Estimated by a model fitted to DFT

1. CuS$_{2}$ (110) (Pa-3) covered by Ti$_{3}$InN (110) (Pm-3m): ML-estimated r2SCAN+rVV10 work per unit area to separate the interface into two free surfaces 4.94 J m⁻²
2. V$_{3}$Sb (111) (Pm-3n) covered by LiPd (0001) (P-6m2): ML-estimated r2SCAN+rVV10 work per unit area to separate the interface into two free surfaces 3.52 J m⁻²
3. AuSn$_{4}$ (010) (Ccce) covered by Ir (111) (Fm-3m): ML-estimated r2SCAN+rVV10 work per unit area to separate the interface into two free surfaces 2.89 J m⁻²
4. BeTe (110) (F-43m) covered by Bi$_{2}$Ru$_{2}$O$_{7}$ (110) (Fd-3m): ML-estimated r2SCAN+rVV10 (remark: this method failed a lab check: work of separation) work per unit area to separate the interface into two free surfaces 1.4 J m⁻²
5. AlAs (110) (F-43m) covered by TiW (111) (Fd-3m) [bcc (111)]: ML-estimated r2SCAN+rVV10 (remark: this method failed a lab check: work of separation) work per unit area to separate the interface into two free surfaces 3.23 J m⁻²
6. CaIn$_{2}$P$_{2}$ (0001) (P6$_{3}$/mmc) covered by NbAs (001) (I4$_{1}$md): ML-estimated r2SCAN+rVV10 (remark: this method failed a lab check: work of separation) work per unit area to separate the interface into two free surfaces 2.86 J m⁻²
7. Ti$_{2}$GaC (0001) (P6$_{3}$/mmc) covered by SrMg (111) (Pm-3m): ML-estimated r2SCAN+rVV10 work per unit area to separate the interface into two free surfaces 2.31 J m⁻²
8. BiO$_{2}$ (111) (C2/c) covered by TaC (100) (Fm-3m): ML-estimated r2SCAN+rVV10 (remark: this method failed a lab check: work of separation) work per unit area to separate the interface into two free surfaces 3.6 J m⁻²
9. NiAl (110) on top of Mo$_{2}$N (100) (anti-anatase structure): ML-estimated r2SCAN+rVV10 (remark: this method has passed no lab check, and failed one on pairs that react) reversible work per unit area to separate the interface into two free surfaces 2.99 J m⁻²
10. Ca (111) on top of Zr-terminated ZrB$_{2}$ (0001) (aluminium diboride structure): ML-estimated r2SCAN+rVV10 (remark: this method has passed no lab check, and failed one on pairs that react) reversible work per unit area to separate the interface into two free surfaces 2.17 J m⁻²
11. Hf$_{5}$Te$_{4}$ (100) (I4/m) covered by Co$_{2}$MnSi (110) (Fm-3m): ML-estimated r2SCAN+rVV10 work per unit area to separate the interface into two free surfaces 1.49 J m⁻²
12. CaZrO$_{3}$ (100) (Pnma) covered by Sn (100) (I4$_{1}$/amd): ML-estimated r2SCAN+rVV10 (remark: this method failed a lab check: work of separation) work per unit area to separate the interface into two free surfaces 0.75 J m⁻²
13. Cmcm Hf3AlN(001) on Cmce P(010): ML-estimated r2SCAN+rVV10 (remark: this method failed a lab check: work of separation) work per unit area to separate the interface into two free surfaces 2 J m⁻²
14. Ta$_{5}$Ge$_{3}$ (110) (I4/mcm) covered by NbN (10-10) (P-6m2): ML-estimated r2SCAN+rVV10 work per unit area to separate the interface into two free surfaces 3.31 J m⁻²
15. Li$_{2}$AgSb (110) (F-43m) covered by NaInSe$_{2}$ (10-14) (R-3m): ML-estimated r2SCAN+rVV10 work per unit area to separate the interface into two free surfaces 0.62 J m⁻²
16. Pmmn Cu3Sn(100) on Immm Ti3B4(001): ML-estimated r2SCAN+rVV10 work per unit area to separate the interface into two free surfaces 2.78 J m⁻²
17. Si$_{3}$N$_{4}$ (10-10) (P6$_{3}$/m) covered by BaZnF$_{4}$ (110) (Cmc2$_{1}$): ML-estimated r2SCAN+rVV10 work per unit area to separate the interface into two free surfaces 1.71 J m⁻²
18. Cr (100) (Im-3m) covered by ZrH$_{2}$ (101) (I4/mmm): ML-estimated r2SCAN+rVV10 work per unit area to separate the interface into two free surfaces 2.6 J m⁻²
19. Fm-3m Cu(100) on R-3c Zr3O(10-11): ML-estimated r2SCAN+rVV10 work per unit area to separate the interface into two free surfaces 3.27 J m⁻²
20. HfRu (110) (Pm-3m) covered by Li (100) (Im-3m): ML-estimated r2SCAN+rVV10 work per unit area to separate the interface into two free surfaces 2.11 J m⁻²
21. I41md NbAs(101) on P63/mmc Ti2GaC(0001): ML-estimated r2SCAN+rVV10 work per unit area to separate the interface into two free surfaces 3.8 J m⁻²
22. Zn$_{2}$SnO$_{4}$ (001) (Imma) [spinel (100)] covered by CuAlTe$_{2}$ (001) (I-42d): ML-estimated r2SCAN+rVV10 work per unit area to separate the interface into two free surfaces 0.89 J m⁻²
23. In$_{6}$WO$_{12}$ (0001) (R-3) covered by TiSi$_{2}$ (001) (Fddd): ML-estimated r2SCAN+rVV10 (remark: this method failed a lab check: work of separation) work per unit area to separate the interface into two free surfaces 1.79 J m⁻²
24. HfO$_{2}$ (100) (Pca2$_{1}$) covered by FePd (001) (P4/mmm): ML-estimated r2SCAN+rVV10 (remark: this method failed a lab check: work of separation) work per unit area to separate the interface into two free surfaces 2.07 J m⁻²
25. Hf$_{5}$Ge$_{3}$ (10-10) (P6$_{3}$/mcm) covered by Pd$_{7}$Se$_{2}$ (001) (P2$_{1}$/c): ML-estimated r2SCAN+rVV10 work per unit area to separate the interface into two free surfaces 4.07 J m⁻²
26. BaMg$_{2}$As$_{2}$ (0001) (P-3m1) covered by SrWO$_{4}$ (001) (I4$_{1}$/a): ML-estimated r2SCAN+rVV10 work per unit area to separate the interface into two free surfaces 0.7 J m⁻²
27. P63/mmc V2AlC(0001) on Fm-3m PbSe(110): ML-estimated r2SCAN+rVV10 (remark: this method failed a lab check: work of separation) work per unit area to separate the interface into two free surfaces 2.5 J m⁻²
28. Cmcm HfSi2(010) on P4/mmm TiAlN2(001) [rock salt (100)]: ML-estimated r2SCAN+rVV10 work per unit area to separate the interface into two free surfaces 2.49 J m⁻²
29. NbGa$_{3}$ (112) (I4/mmm) covered by LiPd (10-10) (P-6m2): ML-estimated r2SCAN+rVV10 work per unit area to separate the interface into two free surfaces 2.98 J m⁻²
30. CuZn (110) on top of CaCO$_{3}$ (10−14) (calcite structure): ML-estimated r2SCAN+rVV10 (remark: this method failed a lab check: a work of adhesion's change between two substrates) reversible work per unit area to separate the interface into two free surfaces 0.57 J m⁻²
31. Mo$_{2}$C (101) (Pbcn) covered by MoB$_{2}$ (10-11) (R-3m): ML-estimated r2SCAN+rVV10 work per unit area to separate the interface into two free surfaces 5.07 J m⁻²
32. TiTe$_{2}$ (0001) (P-3m1) covered by YH$_{2}$ (110) (Fm-3m): ML-estimated r2SCAN+rVV10 work per unit area to separate the interface into two free surfaces 1.32 J m⁻²